Note: every value here is a machine-learned estimate of the named method's result; none was calculated or measured. Some random noise has been added.

Going by ML-estimated hybrid DFT (HSE06), the E_b (energy released on pairing) for neutral defects for substitutional niobium complexed with substitutional titanium (Nb_{C}–Ti_{C}) in diamond (C) should be 1.9 eV.
For the Zrᵢ-Crᵢ associate in monoclinic hafnium oxide, the pairing energy (neutral defects, isolated defects minus complex) expected from ML-estimated hybrid DFT (HSE06) is 0.6 eV.
The ML-estimated hybrid DFT (HSE06) value of the complex binding energy (energy cost of separating the pair) for neutral pair from neutral constituents for As on Si's site next to B on Ge's site in zinc-blende SiGe (F-43m, an ordered alloy) is 1.28 eV.
ML-estimated hybrid DFT (HSE06) | a Cd substitutional on Ge paired with the Au interstitial in zinc-blende Si0.5Ge0.5 (an ordered alloy) | binding energy E_b for neutral defects (> 0 is attractive) | about 1.4 eV
The entry for Br on Si's site next to Sb on Ge's site in zinc-blende SiGe (F-43m, an ordered alloy) records the ML-estimated hybrid DFT (HSE06) pair binding energy (positive if bound) for neutral pair from neutral constituents as about 1.13 eV.
The predicted solute segregation energy (energy with the dopant at its preferred interface site less that with it in the semiconductor) for the NbO/Si (111) interface with P on a host lattice site (remark: an idealized interface), using ML-estimated DFT (r2SCAN), is -1.25 eV.
Note on an interface between In (body-centred tetragonal) and Si (110) containing a single Al interstitial (remark: an idealized interface): interface segregation energy (referenced to the dopant inside the semiconductor, negative if the best interface site attracts it) with ML-estimated DFT (r2SCAN) is -2.3 eV.
